| Compound | Space group | System | Theory | Remark | Result |
|---|---|---|---|---|---|
| WSr₃O₆ | P2₁/c, #14 | platinum interstitial (Ptᵢ) | ML-r2SCAN with HSE06 band edges | further charges may be stable | (1+/0) defect level above the top of the valence band 3.0 eV |
| CdTe/Hg₀.₅Mg₀.₅S₀.₁₂₅Se₀.₁₂₅Te₀.₇₅, strained to CdTe (001) | - | - | ML-HSE06 with spin–orbit coupling | this method failed a lab check | valence band lineup (CdTe measured from Hg₀.₅Mg₀.₅S₀.₁₂₅Se₀.₁₂₅Te₀.₇₅) 0.1 eV |
| NiKGe₂AsS₈ | P2₁/c, #14 | - | ML-r2SCAN+rVV10 | - | average electron effective mass 4 m_e |
| melt-quenched amorphous 78.9SnO₂–15.8WO₃–5.3Al₂O₃ (mol%) | - | - | ML-r2SCAN with HSE06's shift | a learned potential made the glass; this method failed a lab check | predicted Tauc gap energy E_T 3.2 eV |